Compound, Symmetry, Theory, N(EF) including spin-orbit coupling [per eV per atom]
Cr3RhN, C2/m, ML-DFT (r2SCAN), 0.65
TaPt₄Mo, "F-43m, cubic", ML-DFT (r2SCAN), 0.65
Ba₄Zn₂In, "R-3m, rhombohedral", ML-DFT (r2SCAN), 0.82
Au2HfGe, P4/mmm, ML-DFT (r2SCAN), 0.332